Properties predicted by machine learning for materials that may not exist

ML-r2SCAN with HSE06 band edges predicts that Sm substituting for Mg in triclinic Ba2RaMgV2O9 (No. 1) (in the growth that favours it most) (remark: further charges may be stable) has a formation energy with Fermi level in mid gap of -0.08 eV.
an ML model of the study of a defect (r2SCAN, against HSE06's band edges) predicts that the point defect Niᵢ in AlMgON (Pca2₁) (remark: further charges may be stable) has a defect's formation energy in mid-gap, under the growth that favours it of 4.37 eV.
an ML model of the study of a defect (r2SCAN, against HSE06's band edges) predicts that the point defect Liᵢ in Ga₂Ag₂Se₃S (C2) (remark: further charges may be stable) has a defect's formation energy in mid-gap, under the growth that favours it of 0.84 eV.
ML-r2SCAN+rVV10 with HSE06 band edges gives the point defect P_Cd in InCdSbTe (R3m) (optimal growth conditions for forming the defect) (remark: further charges may be stable) a formation energy with Fermi level in mid gap of 1.65 eV.
ML-r2SCAN with HSE06 band edges gives the point defect Inᵢ in TaInO₄ (I4₁md) (optimal growth conditions for forming the defect) (remark: further charges may be stable) a formation energy with Fermi level in mid gap of 0.44 eV.
ML-r2SCAN with HSE06 band edges predicts that the point defect P_Se in Rh₇SnRb₇Se₈S (P2₁3) (optimal growth conditions for forming the defect) (remark: further charges may be stable) has a formation energy with Fermi level in mid gap of 0.99 eV.
an ML model of the study of a defect (r2SCAN, against HSE06's band edges, with one trapped carrier's self-interaction removed) predicts that Ca on Ga's site in CaGa2GeN4 (Pmn21) (remark: further charges may be stable) has a defect's formation energy in mid-gap, under the growth that favours it of 2.00 eV.
ML-r2SCAN with HSE06 band edges predicts that the point defect Zrᵢ in TaZrFeO₆ (P4₂nm) (optimal growth conditions for forming the defect) (remark: further charges may be stable) has a formation energy with Fermi level in mid gap of 0.27 eV.
an ML model of the study of a defect (r2SCAN+rVV10, against HSE06's band edges) predicts that the point defect Pᵢ in In₈SbP₇ (F4̄3m) (remark: further charges may be stable) has a defect's formation energy in mid-gap, under the growth that favours it of 2.71 eV.
ML-r2SCAN+rVV10 with HSE06 band edges gives the point defect Sn_Sr in SnSr₂S₄ (Ama2) (optimal growth conditions for forming the defect) (remark: further charges may be stable) a formation energy with Fermi level in mid gap of 0.44 eV.
ML-r2SCAN with HSE06 band edges predicts that the point defect Si_P in ZnP₂ (P4₃2₁2) (optimal growth conditions for forming the defect) (remark: further charges may be stable) has a formation energy with Fermi level in mid gap of 1.31 eV.
ML-r2SCAN with HSE06 band edges gives the point defect V_Si in AlCaSiO₄Cl (C2/c) (optimal growth conditions for forming the defect) (remark: further charges may be stable) a formation energy with Fermi level in mid gap of 5.86 eV.
an ML model of the study of a defect (r2SCAN, against HSE06's band edges) predicts that the point defect Niᵢ in Cd₄Se₃S (Pmn2₁) (remark: further charges may be stable) has a defect's formation energy in mid-gap, under the growth that favours it of 1.29 eV.
ML-r2SCAN+rVV10 with HSE06 band edges gives the point defect Hᵢ in Zn₄TeSe₃ (P4̄3m) (optimal growth conditions for forming the defect) (remark: further charges may be stable) a formation energy with Fermi level in mid gap of 2.03 eV.
an ML model of the study of a defect (r2SCAN+rVV10, against HSE06's band edges) predicts that interstitial O in Ag2In2Se3S (C2) (remark: further charges may be stable) has a defect's formation energy in mid-gap, under the growth that favours it of 1.78 eV.
ML-r2SCAN with HSE06 band edges gives the point defect Zr_Sc in Sc₂CaS₄ (Pnma) (optimal growth conditions for forming the defect) (remark: further charges may be stable) a formation energy with Fermi level in mid gap of -0.55 eV.
an ML model of the study of a defect (r2SCAN+rVV10, against HSE06's band edges, with one trapped carrier's self-interaction removed) predicts that the point defect Ni_Ga in GaMg₂AgTe₄ (I4̄2m) (remark: further charges may be stable) has a defect's formation energy in mid-gap, under the growth that favours it of 0.98 eV.
an ML model of the study of a defect (r2SCAN, against HSE06's band edges) predicts that interstitial Cl in Ac6WO12 (R-3) (remark: further charges may be stable) has a defect's formation energy in mid-gap, under the growth that favours it of 2.35 eV.
ML-r2SCAN with HSE06 band edges predicts that Cl on O's site in In2Ge2O7 (C2/m) (in the growth that favours it most) (remark: further charges may be stable) has a formation energy with Fermi level in mid gap of 0.54 eV.
ML-r2SCAN with HSE06 band edges gives Er on Li's site in Li8N2Se (I41md) (in the growth that favours it most) (remark: further charges may be stable) a formation energy with Fermi level in mid gap of 1.93 eV.
ML-r2SCAN with HSE06 band edges predicts that the point defect V_Sc in ScMg₂N₃ (C2/m) (optimal growth conditions for forming the defect) (remark: further charges may be stable) has a formation energy with Fermi level in mid gap of 4.03 eV.
ML-r2SCAN with HSE06 band edges predicts that Te on Al's site in CuAlTe2 (I-42d) (in the growth that favours it most) (remark: further charges may be stable) has a formation energy with Fermi level in mid gap of 1.43 eV.
ML-r2SCAN with HSE06 band edges gives the point defect Mg_Y in YBO₂Se (Cmc2₁) (optimal growth conditions for forming the defect) (remark: further charges may be stable) a formation energy with Fermi level in mid gap of 1.04 eV.
ML-r2SCAN with HSE06 band edges predicts that F on O's site in Bi2Te2O5(TeO3)2 (P21/c) (in the growth that favours it most) (remark: further charges may be stable) has a formation energy with Fermi level in mid gap of 0.33 eV.
ML-r2SCAN with HSE06 band edges predicts that the point defect Zr_Au in AuSn₂ZrMgK₂ (P1̄) (optimal growth conditions for forming the defect) (remark: further charges may be stable) has a formation energy with Fermi level in mid gap of 2.35 eV.
an ML model of the study of a defect (r2SCAN, against HSE06's band edges, with one trapped carrier's self-interaction removed) predicts that the point defect F_Se in DySrCsSe₃ (P2₁/c) (remark: further charges may be stable) has a defect's formation energy in mid-gap, under the growth that favours it of -0.02 eV.
ML-r2SCAN with HSE06 band edges predicts that the point defect Hᵢ in W₂Zn₂SrBa₃O₁₂ (R3m) (optimal growth conditions for forming the defect) (remark: further charges may be stable) has a formation energy with Fermi level in mid gap of 0.54 eV.
ML-r2SCAN+rVV10 with HSE06 band edges gives the point defect Sᵢ in Cu₂CeNa₂S₄ (C2/m) (optimal growth conditions for forming the defect) (remark: further charges may be stable) a formation energy with Fermi level in mid gap of 1.36 eV.
ML-r2SCAN with HSE06 band edges gives the point defect Zrᵢ in SnZr₃O₈ (P2) (optimal growth conditions for forming the defect) (remark: further charges may be stable) a formation energy with Fermi level in mid gap of 2.53 eV.
ML-r2SCAN+rVV10 with HSE06 band edges gives the point defect V_Th in Pb₄ZrTh₂HfS₁₂ (P1̄) (optimal growth conditions for forming the defect) (remark: further charges may be stable) a formation energy with Fermi level in mid gap of 1.14 eV.
ML-r2SCAN with HSE06 band edges gives vanadium on the germanium site in Ba₂Ge (Pnma) (optimal growth conditions for forming the defect) (remark: further charges may be stable) a formation energy with Fermi level in mid gap of 1.26 eV.
ML-r2SCAN with HSE06 band edges gives the point defect Bi_Pb in Bi₄PbSi₅O₁₇ (P2₁/m) (optimal growth conditions for forming the defect) (remark: further charges may be stable) a formation energy with Fermi level in mid gap of -0.10 eV.